ML-DFT-r2SCAN gives Ba3CaNb2O9(010) surface (space group P21/c, #14) a specific surface energy of 1.0 J/m^2.